Machine-learning estimates, not calculations

We ran surrogate hybrid DFT (HSE06) on P on Zr's site next to a vacancy of Hf in HfZrO4 [Pc] (an ordered alloy) (remark: shallow levels aren't counted) and found that its donor ionization energy (0/+) is 4.2 eV.
We ran ML-estimated hybrid DFT (HSE06) on C on Si's site next to Ti on Si's site in 4H-SiC [P63mc] (remark: shallow levels aren't counted) and found that its trap depth Ec − Et (-/0) is 0.31 eV.
We ran surrogate hybrid DFT (HSE06) on Ga at the N position neighboring S at the N position (Ga_N–S_N) in wurtzite aluminum nitride [P6_3mc] (remark: shallow levels aren't counted) and found that its trap depth Ec − Et (3+/4+) is 5.15 eV.
We ran surrogate hybrid DFT (HSE06) on Li at the Mg position neighboring N at the O position (Li_Mg–N_O) in magnesium oxide (MgO) [Fm-3m] (remark: shallow levels aren't counted) and found that its trap depth Ec − Et (2-/-) is 3.25 eV.
We ran ML-hybrid DFT (HSE06) on S on O's site next to Zn on Si's site in alpha-quartz SiO2 [P3221] (remark: shallow levels aren't counted) and found that its donor ionization energy (0/+) is 5.52 eV.
When Mo on B's site next to interstitial F in h-BN [P63/mmc] is calculated with ML-estimated hybrid DFT (HSE06) (remark: shallow levels aren't counted), the trap depth Ec − Et (+/2+) is 5.02 eV.
We ran surrogate hybrid DFT (HSE06) on F on N's site next to S on N's site in wurtzite GaN [P63mc] (remark: shallow levels aren't counted) and found that its trap depth Ec − Et (+/3+) is 1.26 eV.
When Sc on the O site neighboring a Na interstitial (Sc_O–Na_i) in bixbyite scandium oxide is calculated with estimated hybrid DFT (HSE06) (remark: shallow levels aren't counted), the trap depth Ec − Et (4+/6+) is 3.71 eV.
When P at the Si position neighboring a Cr interstitial (P_Si–Cr_i) in beta-silicon nitride is calculated with ML-predicted hybrid DFT (HSE06) (remark: shallow levels aren't counted), the trap depth Ec − Et (-/0) is 2.16 eV.
When Br on O's site next to Ta on Hf's site in monoclinic HfO2 [P21/c] is calculated with surrogate hybrid DFT (HSE06) (remark: shallow levels aren't counted), the donor ionization energy (0/+) is 1.05 eV.
We ran ML-predicted hybrid DFT (HSE06) on Si at the Zr position neighboring a Cr interstitial (Si_Zr–Cr_i) in baddeleyite (zirconia) (remark: shallow levels aren't counted) and found that its trap depth Ec − Et (3+/4+) is 4.93 eV.
We ran ML-estimated hybrid DFT (HSE06) on Hf at the Y position neighboring Sb at the Y position (Hf_Y–Sb_Y) in bixbyite yttrium oxide (remark: shallow levels aren't counted) and found that its trap depth Ec − Et (2-/-) is 0.41 eV.